Crystal & Space group & System & Method & Migration energy barrier [eV] \\
\hline
SrTi2O5 & C2/m & Sr migration by the vacancy mechanism, charge: 2, path: the easiest & ML-r2SCAN on a learned potential's paths & 2.50 \\
orthorhombic lithium oxide (Li$_2$O$_2$) & Immm, orthorhombic & O vacancy migration, ion charge: 2, path: the easiest & ML-r2SCAN on a learned potential's paths & 1.01 \\
rhombohedral Ga$_6$ON$_5$ & R3m, rhombohedral & Ga diffusing interstitially, ion charge: 2, path: the easiest & ML-r2SCAN on a learned potential's paths & 1.00 \\
CaGe2O5 & Pbam & Ge migration by the vacancy mechanism, charge: 1, path: the easiest & ML-r2SCAN on a learned potential's paths & 1.82 \\
hexagonal vanadium manganese nitride (V$_2$MnN) & P6$_3$/mmc, hexagonal & Mn vacancy migration, path: the easiest & ML-r2SCAN on a learned potential's paths & 1.21 \\
olivine-type LiMgPO$_4$ & - & Li vacancy migration, ion charge: 1, path: the easiest & ML-r2SCAN on a learned potential's paths & 0.63 \\
cubic Ni$_2$GeSe$_4$ & Fd-3m, cubic & Ni vacancy migration, ion charge: 2, path: the easiest & ML-r2SCAN+U on a learned potential's paths & 1.14 \\
tetragonal lanthanum copper zirconium nitride (LaCuZrN$_2$) & P4/mmm, tetragonal & N diffusing interstitially, path: the easiest & ML-r2SCAN on a learned potential's paths & 1.14 \\
La6Hf4PtO19 & F-43m & O migration by the vacancy mechanism, charge: -2, path: the easiest & ML-r2SCAN on a learned potential's paths & 0.94 \\
rhombohedral BiSb$_3$S$_6$ & R-3m, rhombohedral & S vacancy migration, ion charge: -2, path: the easiest & ML-r2SCAN+rVV10 on a learned potential's paths & 0.75 \\
Ti6Cu49Ge22 & C2/m & Cu migration by the vacancy mechanism, path: the easiest & ML-r2SCAN on a learned potential's paths & 0.57 \\
orthorhombic tin selenide (SnSe) & Pnma, orthorhombic & Sn vacancy migration, ion charge: 2, path: the easiest & ML-HSE06 on a learned potential's paths & 0.81 \\